Estimates, from a fitted model

# ML-estimated bandgap [eV]; ML-estimated formation enthalpy [eV/atom]; ML-estimated indentation hardness [gigapascals]; ML-estimated volume per atom [Å³/atom]; ML-estimated shear modulus G [gigapascals]
Eu0.3Ca0.7Mn2As2 is 0.88, -0.78, 3.8, 22.0, 34
Cs2KVCl6 is 2.55, -2.06, 1.3, 30.0, 9
TaHS2O7 (Cmcm) is 4.46, -1.75, 3.5, 13.12, 20
Fe0.16SiO1.84 is 4.30, -2.91, 13, 13.35, 48
Cs2CdGe3Te8 (P2_12_12_1) is 1.14, -0.46, 1.4, 37.0, 8
KAs0.6In0.4S2 is 2.39, -0.89, 1.0, 27.1, 11
InAsO4 is 4.04, -1.69, 6.2, 12.81, 45
GaAs0.08N0.92 is 2.57, -0.65, 15, 12.12, 110